Estimated by a model fitted to DFT

* Fm-3m Ag(100) on P6/mmm ZrB2(10-11): surrogate r2SCAN+rVV10 W_sep 2.4 J m-2